Machine-learning estimates, not calculations

Formula; Method; Remark; Work of separation [J/m²]
hexagonal KSnAs(10-10) with a cubic ThRh3(100) overlayer; estimated r²SCAN+rVV10; this method failed a lab check: work of separation; 2.9
cubic RbCl(110) with a cubic HoHg(110) overlayer; estimated r²SCAN+rVV10; this method failed a lab check: work of separation; 0.6